Surrogate-model predictions

Within estimated r²SCAN+rVV10, cubic Pb(111) on a cubic C(110) substrate (remark: this method failed a lab check: work of separation) is found to have a work of separation of 2.3 J/m². tetragonal PrOI(001) on a cubic Cu3NbSe4(100) substrate was studied in estimated r²SCAN+rVV10, where its work of separation equals 0.44 J/m². Within estimated r²SCAN+rVV10, cubic TmTl(100) on a cubic Mg2Si(111) substrate (remark: this method failed a lab check: work of separation) is found to have a work of separation of 1.61 J/m². Fm-3m Ni(100) on Pnma NiGe(011) was studied in estimated r²SCAN+rVV10, where its work of separation equals 3.16 J/m². HfO2(110) [Pca21] on a cubic Bi12SiO20(110) substrate was studied in estimated r²SCAN+rVV10, where its work of separation equals 1.78 J/m². Within estimated r²SCAN+rVV10, hexagonal ZrB2(0001) on a rhombohedral AgInO2(11-20) substrate (remark: this method failed a lab check: work of separation) is found to have a work of separation of 4.09 J/m². Within estimated r²SCAN+rVV10, tetragonal TaP(101) on a cubic Fe3O4(110) substrate is found to have a work of separation of 2.63 J/m². Cr(110) on HfGeO4(001) (scheelite structure) was studied in estimated r²SCAN+rVV10 (remark: this method failed a lab check: a work of adhesion's change between two substrates), where its work of separation equals 2.53 J/m². Within estimated r²SCAN+rVV10, hexagonal Mg(0001) on a trigonal GaPO4(0001) substrate (remark: this method failed a lab check: work of separation) is found to have a work of separation of 2.22 J/m². Within estimated r²SCAN+rVV10, tetragonal Mo2N(001) on a cubic Fe3Al(100) substrate is found to have a work of separation of 5.15 J/m². Within estimated r²SCAN+rVV10, cubic V3Sb(110) on a monoclinic NbAs2(001) substrate is found to have a work of separation of 4.94 J/m². Within estimated r²SCAN+rVV10, rhombohedral TlBiS2(10-14) on a tetragonal CdZnTe2(100) [zincblende (110)] substrate is found to have a work of separation of 0.51 J/m². Within estimated r²SCAN+rVV10, orthorhombic Fe3Al2Si4(010) on a trigonal PtSe2(0001) substrate is found to have a work of separation of 1.3 J/m². cubic LaNi2(100) on a cubic LaBi(100) substrate was studied in estimated r²SCAN+rVV10, where its work of separation equals 1.48 J/m². Within estimated r²SCAN+rVV10, Pnma Ca2Si(100) on R-3c Cr2O3(0001) is found to have a work of separation of 2.94 J/m². hexagonal MoP(0001) on a hexagonal TlInS2(0001) substrate was studied in estimated r²SCAN+rVV10 (remark: this method failed a lab check: work of separation), where its work of separation equals 1.06 J/m². Within estimated r²SCAN+rVV10, cubic TiC(100) on a hexagonal Zn(0001) substrate is found to have a work of separation of 1.73 J/m². trigonal Sb2Te(0001) on a cubic Cs2PtCl6(100) substrate was studied in estimated r²SCAN+rVV10 (remark: this method failed a lab check: work of separation), where its work of separation equals 0.14 J/m². I-42m Cu2CdGeTe4(001) on F-43m ZnTe(100) was studied in estimated r²SCAN+rVV10, where its work of separation equals 0.71 J/m². Within estimated r²SCAN+rVV10, orthorhombic Ru2Si(001) on a cubic Ge(100) substrate (remark: this method failed a lab check: work of separation) is found to have a work of separation of 3.41 J/m². Within estimated r²SCAN+rVV10, R3m BaTiO3(11-20) on P-4m2 Ga2AsP(100) [zincblende (110)] is found to have a work of separation of 1.28 J/m². cubic Cu3Au(100) on a tetragonal Nb3Si(100) substrate was studied in estimated r²SCAN+rVV10, where its work of separation equals 3.83 J/m². cubic Au(111) on a cubic Nb3Au(111) substrate was studied in estimated r²SCAN+rVV10, where its work of separation equals 3.58 J/m². hexagonal NbSe2(0001) on a tetragonal Zr5Te4(110) substrate was studied in estimated r²SCAN+rVV10, where its work of separation equals 1.03 J/m². cubic NdB6(111) on a cubic Pb(110) substrate was studied in estimated r²SCAN+rVV10, where its work of separation equals 0.83 J/m². Within estimated r²SCAN+rVV10, Pnma IrSi(101) on Fm-3m Co(110) is found to have a work of separation of 3.85 J/m². Within estimated r²SCAN+rVV10, tetragonal WSi2(110) on a cubic BP(110) substrate (remark: this method failed a lab check: work of separation) is found to have a work of separation of 2.37 J/m². hexagonal Nb3S4(10-10) on a cubic ErSb(100) substrate was studied in estimated r²SCAN+rVV10, where its work of separation equals 1.25 J/m². P3121 IrGe4(10-11) on Fm-3m ScN(100) was studied in estimated r²SCAN+rVV10 (remark: this method failed a lab check: work of separation), where its work of separation equals 1.47 J/m². Within estimated r²SCAN+rVV10, tetragonal TaRu(101) on a cubic TiW(110) [bcc (110)] substrate is found to have a work of separation of 5.68 J/m². Within estimated r²SCAN+rVV10, Cmcm YGe(001) on Cmcm YGe3(010) is found to have a work of separation of 1.92 J/m². Within estimated r²SCAN+rVV10, cubic Ta(110) on a rhombohedral SrSn2As2(0001) substrate is found to have a work of separation of 1.65 J/m².